Machine-learning estimates, not calculations

monoclinic HfO2, Be on the Hf site next to Si substituting for O by estimated HSE06 (remark: shallow levels aren't counted) => 0/-2 level, VBM-referenced 3.83 eV
wurtzite gallium nitride, gallium-site boron paired with the vanadium interstitial by ML-predicted DFT-HSE06 (remark: shallow levels aren't counted) => (2+/+) level relative to the valence band maximum 1.96 eV
alpha-Al2O3, nitrogen substituting for oxygen beside an In_Al substitution by ML-estimated HSE06 => binding energy of the complex formed via In_Al(0) + N_O(+1) → In_Al–N_O(+1) 0.3 eV
alpha-quartz SiO2 in P3221, complex of Sn at a Si site and a K_i interstitial by estimated HSE06 => charge-conserving binding energy for Sn_Si(0) + K_i(-1) → Sn_Si–K_i(-1) 3.42 eV
Hf0.5Zr0.5O2 in hafnia's polar orthorhombic form, with Hf and Zr in alternate (001) planes, Re in place of one Hf atom next to interstitial Co by ML-predicted HSE06 (remark: shallow levels aren't counted) => ε(+4/+3) − E_V 2.32 eV
SiC in F-43m, migration of interstitial Y, 3C, charge +3 by ML-estimated r2SCAN => migration barrier 2.87 eV
zinc-blende GaP in F-43m, W on Ga's site next to interstitial Li by ML-predicted HSE06 => binding energy associated with W_Ga(+2) + Li_i(+1) → W_Ga–Li_i(+3) -0.71 eV
tetragonal ZrO2, Mn interstitial in the +4 charge state by ML-predicted HSE06 => migration barrier 2.38 eV
CdTe in F-43m, Sc on the Cd site paired with a Cd vacancy with charge -1, zinc-blende by ML-HSE06 => diffusion barrier 1.21 eV
silicon, Cr_Si with a neighbouring V_Si with charge 0 by estimated r2SCAN => diffusion barrier 1.53 eV
Ga2O3 in C2/m, interstitial Au atom, q = +3, β-phase by estimated HSE06 => migration energy 1.14 eV
cubic GaAs, Sr on Ga's site next to interstitial N by ML-predicted HSE06 => energy released by the reaction Sr_Ga(-1) + N_i(0) → Sr_Ga–N_i(-1) 0.34 eV
bixbyite Y₂O₃, vanadium interstitial migration, 3+ charge state by surrogate r2SCAN => migration barrier 1.96 eV